Machine-learning estimates, not calculations

[ML-estimated HSE06 hybrid DFT] 4H-SiC [P63mc, No. 186], Sb_{C}–K_{i}: binding energy (positive if bound) for Sb_{C}^+ + K_{i}^+ + 2 e⁻ ⇌ (Sb_{C}–K_{i})^0 = 0.01 eV
[ML-HSE06 hybrid DFT] monoclinic ZrO2 [P21/c, No. 14], C_{O}–Na_{i} (remark: shallow levels aren't counted): (5+/4+) transition level above the valence band = 2.71 eV